A fitted model's guesses for real and hypothetical materials

Formula & Symmetry & Case & Functional & Defect formation energy [eV] \\
\hline
Be5Co5Cu4Ir6 & P4/mmm, #123 & neutral Co vacancy (VCo), Co-rich & ML-r²SCAN+rVV10 & 1.37 \\
Te6AgAu2 & Immm, #71 & neutral Te vacancy (VTe), Te-rich & ML-DFT-r2SCAN & 0.32 \\
ScAlTiO5 & P-1, #2 & neutral Sc vacancy (VSc), Sc-rich & ML-DFT-r2SCAN & 13.94 \\
LaMg3Ga2Pd2Rh6 & P4mm & neutral Mg vacancy, Mg-rich & ML-DFT-r2SCAN & 2.88 \\
La14Te22WS & P21/m & neutral Te vacancy, Te-rich & ML-DFT-r2SCAN & 2.03 \\
LiAlTe2 & I-42d, #122 & neutral Al vacancy (VAl), Al-rich & ML-r²SCAN+rVV10 & 3.84 \\
Y3Sc2Rh3 & Cmcm & neutral Sc vacancy, Sc-rich & ML-DFT-r2SCAN & 2.01 \\
HfVRu & Cmcm, #63 & neutral vanadium vacancy (Vac_V), V-rich & ML-DFT-r2SCAN & 2.57 \\
Cs4Ba3Sn4Hg6Sb2S23 & P21 & neutral Cs vacancy, Cs-rich & ML-DFT-r2SCAN & 3.98 \\
MnIr3 & P63/mmc, #194 & neutral Mn vacancy (VMn), Mn-rich & ML-DFT-r2SCAN & 2.65 \\
EuNpO4 & R-3m, #166 & neutral Np vacancy (VNp), Np-rich & ML-DFT-r2SCAN & 12.20 \\
Ti2Au4Ga3Al & P-4m2 & neutral Au vacancy, Au-rich & ML-DFT-r2SCAN & 0.89 \\